Approximate values: calculated results with some random noise added.

If approximate r2SCAN+rVV10 with HSE06 band edges is used for P2/c ScNbO4(010) on P42/mcm AgTaF6(001), the resulting valence band offset Ev(ScNbO₄) − Ev(AgTaF₆) is 0.6 eV.
At the approximate r2SCAN+rVV10 with HSE06 band edges level, the valence band offset Ev(Ba₃Nb₂O₈) − Ev(AlN) for the rhombohedral Ba₃Nb₂O₈ (0001)/hexagonal AlN (101̄0) interface is about -3.2 eV.
Approximate r2SCAN+rVV10 with HSE06 band edges | F-43m InP(110) on R-3 MgTiO3(10-14) | valence band offset Ev(InP) − Ev(MgTiO₃) | 3.4 eV
If approximate r2SCAN+rVV10 with HSE06 band edges is used for the tetragonal InGaSb₂ (100) [zincblende (110)]/orthorhombic GeS (001) interface, the resulting valence band offset Ev(InGaSb₂) − Ev(GeS) is 0.46 eV.
For reference, the approximate r2SCAN+rVV10 with HSE06 band edges valence band offset Ev(MoO₃) − Ev(BeSe) for the orthorhombic MoO₃ (100)/cubic BeSe (110) interface is about -2.31 eV.
With the approximate r2SCAN+rVV10 with HSE06 band edges functional, the valence band offset Ev(Ta₂O₅) − Ev(AlGa₃N₄) for C2/c Ta2O5(110) on Cm AlGa3N4(010) [wurtzite (11-20)] works out to about -1.75 eV.
In approximate r2SCAN+rVV10 with HSE06 band edges, the valence band offset Ev(CaSnO₃) − Ev(Na₂O) associated with the perovskite CaSnO₃ (100)/antifluorite Na₂O (110) interface is -0.39 eV.
Here the valence band offset Ev(BaSi₂O₅) − Ev(MgTiO₃) for the orthorhombic BaSi₂O₅ (100)/rhombohedral MgTiO₃ (0001) interface is given by approximate r2SCAN+rVV10 with HSE06 band edges as about -0.6 eV.
Approximate r2SCAN+rVV10 with HSE06 band edges predicts the valence band offset Ev(PdS) − Ev(C) for the tetragonal PdS (110)/cubic C (111) interface to be about 1.07 eV.
Here the valence band offset Ev(Si₃Ge) − Ev(ThOS) for P-4m2 Si3Ge(110) [diamond structure (100)] on P4/nmm ThOS(001) is given by approximate r2SCAN+rVV10 with HSE06 band edges as 1.48 eV.
For the valence band offset Ev(HfO₂) − Ev(SiSe₂) for the cubic HfO₂ (110)/orthorhombic SiSe₂ (010) interface, the approximate r2SCAN+rVV10 with HSE06 band edges value is about 0.15 eV.
Within the approximate r2SCAN+rVV10 with HSE06 band edges approximation, the valence band offset Ev(Cu₂CdSiS₄) − Ev(As₂Te₃) for Pmn21 Cu2CdSiS4(010) on C2/m As2Te3(001) takes the value about -1.11 eV.
If approximate r2SCAN+rVV10 with HSE06 band edges is used for Cmc21 Gd3GaO6(110) on R-3m KHoS2(0001) (remark: 4f levels left out), the resulting valence band offset Ev(Gd₃GaO₆) − Ev(KHoS₂) is about -2.2 eV.
